Surrogate-model predictions

surrogate HSE06 predicts that a hydrogen–molybdenum defect pair (Hᵢ–Mo(Ga)) in hexagonal gallium(III) nitride has an E_bind for (Mo(Ga)-Hᵢ)²⁺ formed from Mo(Ga)⁺ + Hᵢ⁺ (positive = bound) of -0.02 eV.
surrogate r2SCAN gives Auᵢ diffusion in rutile titania (space group P4₂/mnm, #136) (q=-1) a migration barrier of 1.23 eV.
surrogate HSE06 predicts that an yttrium–arsenic defect pair (Y(Ga)–As(O)) in β-gallia (remark: shallow levels aren't counted) has a (+/0) thermodynamic transition level above the valence band edge of 2.5 eV.
ML-predicted HSE06 gives an yttrium–beryllium defect pair (Y(C)–Be(Si)) in 4H-carborundum an E_bind for (Be(Si)-Y(C))²⁻ formed from Be(Si)²⁻ + Y(C)⁰ (positive = bound) of 1.68 eV.